ML-DFT-r2SCAN gives Zn solute in Ag at 600 K a free energy of grain boundary segregation of -0.14 eV. ML-DFT-r2SCAN gives CoPdPtAu [P4mm] a predicted bandgap energy of 0.00 eV.